SrHfCaS4(100) surface (Pnma, no. 62) / ML-r²SCAN+rVV10 / ionization potential 5.2 eV
CsMgClO5 (Pnma) / ML-DFT (r2SCAN) / bulk modulus B 30 GPa